Approximate values: calculated results with some random noise added.

For the sulfur–vacancy pair moving on the oxygen sublattice in corundum Al₂O₃ (net charge 0) (remark: At the highest saddle the closed shell isn't the lowest electronic state), the maximum E_saddle among steps that move the dopant expected from approximate DFT-HSE06 is about 5.05 eV.
[approximate DFT-HSE06] The complex binding energy (positive if bound) for neutral pair from neutral constituents for a hafnium-on-aluminum substitution next to a lithium-on-aluminum substitution in wurtzite AlN (P6₃mc) is about 4.97 eV.
System: the fluorine–vacancy pair moving on the oxygen sublattice in α-quartz GeO₂ (triply positive) (remark: The guest and the vacancy have formal charges of one sign, so they may repel, and be kept together only by the definition; In r2SCAN a form with the empty site further from the guest, or the host further rearranged, lies up to 0.2 eV below the lowest compact form); functional: approximate DFT-r2SCAN; upper bound to the energy barrier for migration in three dimensions: 3.00 eV.
The approximate DFT-r2SCAN prediction for the lowest calculated energy vs. the NN pair (charge +1, separation 3.62 Å) of a vanadium-on-silicon substitution next to a carbon vacancy in 4H-SiC is about 1.67 eV.
[approximate DFT-r2SCAN] The segregation energy E_seg from the Si₀.₇₅Ge₀.₂₅ interior for an interfacial Te_Ge or Te_Si defect in the Si₀.₇₅Ge₀.₂₅/Si(110) heterostructure (1.19·10¹⁴ at./cm²) (remark: the alloy is an ordered stand-in) is -0.03 eV.
We report the approximate DFT-HSE06 energy barrier for migration within the (0 0 1) plane for the calcium–vacancy pair moving on the lanthanum sublattice in hexagonal La₂O₃ (net charge -4) (remark: The guest and the vacancy have formal charges of one sign, so they may repel, and be kept together only by the definition) as about 1.35 eV.
Next is the NiSi₂(111)–1L-MoSi₂N₄ interface, where approximate r2SCAN+rVV10 puts the unrelaxed interfacial cleavage energy at about 0.7 J m-2.
[approximate DFT-r2SCAN] The lowest calculated energy vs. the NN pair (charge 0, separation 4.98 Å) for a nitrogen-on-oxygen substitution next to a zirconium-on-indium substitution in c-In₂O₃ is about 0.08 eV.
With the approximate r2SCAN+rVV10 with HSE06 band edges functional, the conduction band lineup (MgBr₂ measured from MoSi₂N₄) for MgBr2 on MoSi2N4 works out to 1.79 eV.
Here the segregation energy relative to the bulk for the Sb_Si defect at film site 10 of Si/a-Ti₀.₅₀Si₀.₅₀ interface sample 18 (coordination environment: 4 Ti, 2 Si) is given by approximate r2SCAN (VASP, relaxed) as -0.74 eV.
The entry for Zn0.4375Cd0.5625Se/Cd0.75Mg0.25S on InP(001) records the approximate HSE06+SOC valence band lineup (Zn₀.₄₃₇₅Cd₀.₅₆₂₅Se measured from Cd₀.₇₅Mg₀.₂₅S) as about 0.53 eV.
Turning to Ge replacing Al or In at the interface of In₀.₅Al₀.₅As grown on InP(001) (1.43·10¹⁴ at./cm²), the approximate DFT-HSE06 segregation energy E_seg from the InP interior amounts to -0.1 eV.
The lowest calculated energy vs. the NN pair (charge -2, separation 4.77 Å) obtained with approximate DFT-r2SCAN for a carbon-on-sulfur substitution next to a selenium-on-sulfur substitution in 2H-MoS₂ (P6₃/mmc) (remark: C_S–Se_S(-2) has its parts in two layers) is 0.1 eV.
The predicted conduction band lineup (Si₃Ge measured from SnWO₄) for Si₃Ge(112) [diamond structure (110)] deposited on SnWO₄(010), using approximate r2SCAN+rVV10 with HSE06 band edges, is -0.17 eV.
The approximate DFT-HSE06 value of the migration barrier in all three dimensions for the aluminum–vacancy pair moving on the indium sublattice in zinc-blende InP (triply negative) is 2.20 eV.
Approximate DFT-HSE06 puts the trap depth Ec − Et (+1/-1) for a fluorine-on-tellurium substitution next to a cadmium vacancy in sphalerite-type CdTe at about 1.16 eV.
Approximate DFT-r2SCAN E(dopant in AlAs) − E(dopant in GaAs) for Mg in place of Al or Ga at the interface of AlAs on GaAs(001) (1.56×10¹⁴ per cm²): 0.04 eV.
